{"formula": "amorphous Sn59Al21Zn14Hf6 oxide", "xc": "ML-r2SCAN with HSE06's shift", "remark": "a learned potential made the glass; this method failed a lab check", "estimated E_Tauc [eV]": 2.77}